# Predictions of a model fitted to DFT for known or invented materials (not simulated directly)

AgOs (space group P63/mmc), (20-21) surface; ML-LDA; specific surface energy: 1.83 J/m^2
ScSbTe3 (space group R3m), (01-18) surface; ML-r2SCAN+D4; specific surface energy: 0.43 J/m^2
CeNb2Si2C(103) surface (space group P4/mmm); ML-r²SCAN; specific surface energy: 1.85 J/m^2
Ca3In2Si4 (space group C2/m), (20-1) surface; ML-r²SCAN; specific surface energy: 0.66 J/m^2
Ac3Cu4Si4(130) surface (space group Immm); ML-r²SCAN; specific surface energy: 1.08 J/m^2
Ti6Al4Zn3Rh2Au3(11-22) surface (space group P63/mcm); ML-PBEsol; specific surface energy: 1.88 J/m^2
Tl6Se3S (space group C2/m), (310) surface; ML-r2SCAN+rVV10; specific surface energy: 0.29 J/m^2
Dy3Rh4Ge13(111) surface (space group Pm-3n); ML-r²SCAN; specific surface energy: 1.05 J/m^2
cesium tetrafluoromanganate(II) (space group I4/mmm), (110) face; ML-r2SCAN+U; specific surface energy: 0.28 J/m^2
NaHf2N3(112) surface (space group I4/mmm); ML-PBEsol; specific surface energy: 1.70 J/m^2
Sr3As2O8(10-11) surface (space group R-3m); ML-r²SCAN; specific surface energy: 0.77 J/m^2
Cu5Hg9TiS20 (space group Cm), (110) surface; ML-r²SCAN; specific surface energy: 0.24 J/m^2
AuSn2 (space group Pbca), (101) surface; ML-r2SCAN+rVV10; specific surface energy: 0.72 J/m^2
AuSb2S2(100) surface (space group P4/m); ML-r2SCAN+rVV10; specific surface energy: 0.26 J/m^2
Sr3Sb6Te6IrPd4(01-12) surface (space group R-3); ML-r2SCAN+rVV10; specific surface energy: 0.69 J/m^2
Li4Ca3Ge2N6(113) surface (space group P-4); ML-r2SCAN+rVV10; specific surface energy: 1.39 J/m^2
Bi3Sb(0001) surface (space group R3m); ML-r2SCAN+rVV10; specific surface energy: 0.32 J/m^2
ScSbO4(310) surface (space group P21212); ML-r2SCAN+rVV10; specific surface energy: 1.66 J/m^2
CuPt(0001) surface (space group R-3m); ML-r²SCAN; specific surface energy: 1.39 J/m^2
Ra3SrO4 (space group R-3m), (01-18) surface; ML-r²SCAN; specific surface energy: 0.38 J/m^2
Sn5Ge4(001) surface (space group C2/m); ML-r²SCAN; specific surface energy: 0.73 J/m^2
MgV3O8 (space group P21/m), (10-2) surface; ML-r2SCAN+U; specific surface energy: 0.59 J/m^2
Y6Mg3Zn(111) surface (space group Cm); ML-r²SCAN; specific surface energy: 1.04 J/m^2
Fe2SbSe3 (space group Pm), (111) surface; ML-r²SCAN; specific surface energy: 0.43 J/m^2